All values below are estimates from a machine-learned model of what the named method would give, not calculations or measurements. Some random noise has been added.

Entry for a single Ge vacancy and the Ru_Si substitutional defect side by side in SiGe, ordered as zinc blende (the real alloy is random) (remark: all defects neutral): ML-estimated HSE06 defect-pair binding energy = 1.9 eV.
For Ag(111) on Pd2Si(11-21) (Fe2P structure) with C at an areal density of 11.3 nm^-2 trapped beneath the film (remark: this method has passed no lab check, and failed one on pairs that react), the relaxed interfacial work of separation expected from ML-estimated r2SCAN+rVV10 is 1.0 J/m2.
If ML-estimated r2SCAN+rVV10 is used for the Pt(001)/InTaO4(010) (wolframite structure) interface after the addition of 6.0e14 H atoms per square centimetre (remark: this method failed a lab check: a work of adhesion's change between two substrates), the resulting work of adhesion (energy per area to part the interface into relaxed surfaces, leaving the impurity where the energy is lower) is about 0.88 J/m2.
Our ML-estimated r2SCAN estimate of the interfacial segregation energy (energy at the preferred interface site, taking the semiconductor interior as zero) for interstitial F at the boundary between SiGe(001) and a film of CaGe (remark: an idealized interface) is -3.24 eV.
Property: neutral-pair binding energy (positive when the pair is more stable than its separate neutral parts); system: the N-on-O substitution as a nearest neighbour of substitutional vanadium on the Ge site in quartz-type GeO2; ML-estimated HSE06 value: about 3.6 eV.
Within the ML-estimated r2SCAN approximation, the energy of segregation (dopant at the optimal interface site minus dopant in the semiconductor) for the amorphous Sc0.8Y0.2O1.5/Si(001) heterointerface hosting H at an interstitial site (remark: an idealized interface; a learned potential made the glass) takes the value -0.9 eV.
Next is bixbyite Y2O3 with a single Be atom replacing Y sitting right next to the O monovacancy, where ML-estimated HSE06 puts the binding energy (neutral pair relative to its separate neutral parts, positive if bound) at 4.7 eV.
In the case of the nearest-neighbour pair of one La atom in place of a host Sc atom and H on the O sublattice in bixbyite Sc2O3, the pairing energy (isolated neutral defects minus neutral pair, positive if bound) from ML-estimated HSE06 is -0.05 eV.
Q: What is the ML-estimated HSE06 defect-defect binding energy for interstitial W paired with Ge on the Si sublattice at nearest-neighbour distance in silicon (remark: all defects neutral)? A: 0.2 eV.
ML-estimated HSE06 predicts the pairing energy (isolated neutral defects minus neutral pair, positive if bound) for interstitial N directly beside Zn at a site normally held by Si in SiGe, ordered as zinc blende (the real alloy is random) to be 1.22 eV.
In the ML-estimated r2SCAN description of the Cr(110)/B-ended aluminium diboride-type ScB2(11-21) interface with 7.2 O atoms per square nanometre (remark: not checked against measurements), the relaxed work of separation (cost per unit area of detaching the film, with the impurity on the more favourable face) is about 2.7 J/m².
[ML-estimated r2SCAN] The segregation energy per dopant atom for the W interstitial at the plane of contact between PtGe2 (CaCl2 type) and Si(110) (remark: an idealized interface) is about -2.7 eV.
